| crystal | space group | theory | result |
|---|---|---|---|
| orthorhombic ScHf2Zn2 | Cmcm, orthorhombic | ML-r2SCAN | formation energy from the elements -0.22 eV per atom |
| Sr2PH | P21/c | ML-HSE06 | estimated electronic band gap 2.26 eV |
| orthorhombic La12Co35AgB24 | Cmmm, orthorhombic | ML-r2SCAN | modulus of rigidity (G) 98 GPa |
| 1L PtTe2/Pd (110) | - | ML-r2SCAN+rVV10 | unrelaxed separation energy per unit area 2.11 J m-2 |